ML-r²SCAN+rVV10 gives trigonal InGdN2 (space group P-3m1, no. 164) a bulk modulus of 147 GPa. ML-r²SCAN with HSE06's shift gives amorphous InGaTaOx (In:Ga:Ta = 70:18:12) (remark: a learned potential made the glass; this method failed a lab check) a predicted E_Tauc of 2.79 eV.